Predictions of a model fitted to DFT for possibly hypothetical materials:

compound; space group; system; method; remark; result
Ca3MgSn12 (100) surface; P4/mmm; -; ML-DFT (r2SCAN); -; E_surf 0.48 J/m2
Ga6Ge5Te6; I-42d; -; ML-r2SCAN+rVV10; without LO-TO splitting; top zone-centre optical mode 286 1/cm
Bi(0001)/CdF2(111) interface; -; -; ML-r2SCAN+rVV10; this method failed a lab check; work of separation (WoS) 0.38 J/m2
Mg5Nb3Si10Ir2Ru10; Pm; -; ML-DFT (r2SCAN); -; formation enthalpy -0.65 eV atom⁻¹
PtF4; Fdd2; interstitial F; ML-r2SCAN with HSE06 band edges; further charges may be stable; acceptor level (0/-1) above E_v 2.11 eV
Rh2Ge–AlN(10-10) interface; -; -; ML-DFT (r2SCAN); -; interfacial energy γ 2.26 J/m2
Bi(0001)/BaO-terminated BaZrO3(001) interface; -; -; ML-r2SCAN+rVV10 with HSE06 band edges; -; Schottky barrier to the conduction band 2.84 eV
Ti3VFe4; P4/mmm; -; ML-DFT (r2SCAN); -; G 81 GPa
Hf3Ir2AuAl3; P-62m; -; ML-DFT (r2SCAN); -; formation enthalpy -0.90 eV atom⁻¹
CuS2(100)/RuO2(110) junction; -; -; ML-r2SCAN+rVV10; this method failed a lab check; work of interfacial separation 0.99 J/m2
ZrNb2C3 (01-11) surface; P-3m1; -; ML-DFT (r2SCAN); -; E_surf 1.92 J/m2
amorphous Be0.8Ge0.2O1.2 on GaN; -; -; ML-r2SCAN with hybrid band edges; "a learned potential made the glass; this method failed a lab check"; conduction band offset (Be0.8Ge0.2O1.2 relative to GaN) 2.24 eV
1L-WS2 supported on ZrSiSe; -; -; ML-r2SCAN+rVV10 with HSE06 band edges; this method failed a lab check; Schottky barrier to the conduction band 1.16 eV
Co3BeSe4 (010) surface; P2_1/c; from the bulk band edges; ML-hybrid DFT (HSE06); -; IP 6.18 eV
amorphous SiO2/HfO2 gate stack with 75% Zr–25% Pm oxide dipole layer; -; -; ML-DFT (r2SCAN); "a learned potential made the glass; this method failed a lab check; the HfO2 is largely crystalline"; ΔV_T -0.211 V
CaFe3SiTe3O11; P-1; -; ML-r2SCAN+rVV10; -; formation enthalpy -1.76 eV atom⁻¹
Zr46Al38Sn16 metallic glass; -; -; ML-DFT (r2SCAN); "a learned potential made the glass; the modulus is about 15% above a fully relaxed glass's"; Young's modulus (Y) 107 GPa
U2TiC2; C2/m; -; ML-DFT (r2SCAN); -; r2SCAN plasma frequency 2.21 eV
Ca3MgZn2SiO8; C222; -; ML-DFT (r2SCAN); -; average electron effective mass 0.45 m_e
Tl5Co2Te2; Cmce; neutral Te vacancy, Te-rich; ML-r2SCAN+rVV10; -; energy of formation 1.95 eV
Hf2SiN; R-3m; -; ML-DFT (r2SCAN); -; G 92 GPa
HfMo2O8; C2/m; Cr on Hf's site, in the growth that favours it most; ML-r2SCAN+rVV10 with HSE06 band edges; further charges may be stable; formation energy (E_F = E_g/2) 1.09 eV
Ba3(AsO4)2; R-3m; O vacancy, in the growth environment that most promotes this defect; ML-r2SCAN with HSE06 band edges; further charges may be stable; formation energy (E_F = E_g/2) 0.50 eV
ordered Mg0.25Cd0.75Cl2; R-3m; -; ML-hybrid DFT (HSE06); -; estimated energy band gap 5.09 eV